ML-r2SCAN+rVV10 predicts that La3RuSb (Pnma) has a localized surface plasmon resonance quality factor −ε1/ε2 at 633 nm of 0.00.
ML-HSE gives RbLiSe (No. 156) a predicted SOC-corrected minimum direct gap of 3.00 eV.